# Approximate values from a learned model for real and hypothetical materials

With ML-r²SCAN, we obtain for Ti5Mo9N5 in P4/mmm an intrinsic resistivity at 300 K of 25.3 μΩ cm.

Calculations on SnMo2O8 in C2/m with ML-PBE0 yield an ε_∞ of 3.44.

With ML-r²SCAN, we obtain for Ta2Pt3S4O4 in P-31m an effective mass of a hole (m*_h) of 1.03 mₑ.

Calculations on CrIrF6 in R-3 with ML-DD-RSH-CAM with spin-orbit coupling yield an estimated band gap of 5.61 eV.

Calculations on Sr3WAs2O9 in P-3m1 with ML-r²SCAN yield an enthalpy of formation of -2.32 eV atom⁻¹.

Calculations on the (211) surface of MnGeO3 in Pmma (from the bulk band edges) with ML-r²SCAN+U yield an ionization potential (IP) of 5.69 eV.

With ML-r²SCAN, we obtain for NbB on InGaAs2(110) an interfacial energy γ of 1.53 J/m^2.

With an ML model of the study of adsorption in HSE06+D4 (starting from r²SCAN's structures), we obtain for a MgHf2Au6(10-1) slab in C2/m an energy of adsorption of CO from the D4-corrected HSE06 hybrid functional of -1.36 eV.

Calculations on O substituting for S in KAuAsS3 in C2/m with ML-HSE06 (remark: further charges may be stable) yield a trap level E_t − E_v (-/0) of 2.06 eV.

Calculations on Y2Rh5As2 in P4/mmm with ML-r²SCAN yield an orientation-averaged linear expansion coefficient α(300 K) of 10.4 10⁻⁶/K.

Calculations on K4BiSbF10 in Pnma with ML-HSE06 yield an ε_∞ of 2.30.

With ML-r²SCAN+rVV10, we obtain for RbSeI3 in Pnma a conduction-band effective mass of 0.90 mₑ.